Estimates, from a fitted model

For each compound: ML-estimated average atomic volume [Å³]; ML-estimated Debye temperature [K]; ML-estimated Vickers hardness H_V [GPa]
MoF2Cl2O3 | 17.64 192 1.17
Te2CrCl6 | 27.4 163 1.37
Mn2H3C2Cs3Br5 | 26.6 137 1.16
Eu3TiSb5 | 27.8 200 2.92
CeAlN2 | 13.21 505 15.3
intermetallic Mn5Re24 | 14.29 380 7.6
Cs3SCO2F3 (P2_1/c, no. 14) | 23.3 154 1.05
CaGd2ZnO5 (calcium gadolinium zinc oxide) | 13.21 407 7.7
Te2PdCl | 25.2 181 1.37
Na6PBrO5 | 14.98 392 2.04
ErAsSe | 21.5 279 3.11
intermetallic Yb2In13Ni6 | 19.39 245 4.10
Mn2VAs3O12 | 12.49 411 5.8
NaBe2AuO3F2 | 11.43 367 4.98
K2Zn3Te4O12 | 16.83 243 2.87
K5GdNi2N12O24 | 13.16 294 1.60
Mn3H8As22 | 18.66 237 3.04
Gd2Mg6Si3 (gadolinium magnesium silicide) | 21.7 400 4.10
BaCu0.6Si2.4SnO9 | 13.97 430 7.4
GdH2NO6P2 | 11.39 413 4.68
BaGd3Al5Te3O22 | 12.00 480 8.8
intermetallic BaCd6Cu7 (Pnnm, no. 58) | 18.03 237 3.61
GdGa2BrO4 | 15.01 355 5.3
Ag2SbS2O4F9 | 15.15 167 1.31
In0.96Na1.1O4Ti0.9 (Pnma, no. 62) | 12.32 482 5.8
Ag0.003Cu0.027As1.94Te2.94 | 28.4 179 1.45
K3Al2Ag3F12 | 14.50 319 2.60
Rb2GdNb2BrO7 | 17.74 303 4.15
LaH5C4SeN2O7 (P2_1/c, no. 14) | 10.89 319 1.95
cobalt digermanide (CoGe2) | 14.39 397 6.7
LaSrCaO4 (lanthanum strontium calcium oxide) | 15.93 403 5.3
SbSN | 20.6 239 2.25